ML estimates for real and hypothetical materials (not calculations)

1. KZnF<sub>3</sub>(110) [Pm-3m] with a Rh(100) [Fm-3m] overlayer: ML-r²SCAN+rVV10 with HSE06 band edges (remark: this method failed a lab check) n-type Schottky barrier 2.58 eV
2. Cmcm Fe3Al2Si4(001) on Pbam PbZrO3(001): ML-r²SCAN+rVV10 with HSE06 band edges (remark: this method failed a lab check) n-type Schottky barrier 0.39 eV